Estimates from a network trained on simulations for possibly hypothetical materials:

According to ML-HSE06 + spin-orbit coupling, the InSb₀.₃₁₂₅P₀.₆₈₇₅/InP heterojunction (substrate: InP(110)) (remark: this method failed a lab check) has an electron barrier from the first layer into the second of 0.00 eV.
At the ML-HSE06 + spin-orbit coupling level, the GaAs/GaSb₀.₄₃₇₅As₀.₅₆₂₅ heterojunction (substrate: GaP(001)) (remark: this method failed a lab check) shows an electron barrier from the first layer into the second of -0.15 eV.
According to ML-HSE06 + spin-orbit coupling, the Al₀.₂₅Ga₀.₇₅As₀.₈₁₂₅P₀.₁₈₇₅/InAs heterojunction (substrate: In₀.₅Al₀.₅As(001)) (remark: this method failed a lab check) has an electron barrier from the first layer into the second of -0.68 eV.
At the ML-HSE06 + spin-orbit coupling level, the In₀.₅₆₂₅Al₀.₁₈₇₅Ga₀.₂₅As₀.₆₂₅P₀.₃₇₅/In₀.₉₃₇₅Ga₀.₀₆₂₅As₀.₁₈₇₅P₀.₈₁₂₅ heterojunction (substrate: InP(001)) (remark: this method failed a lab check) shows an electron barrier from the first layer into the second of -0.11 eV.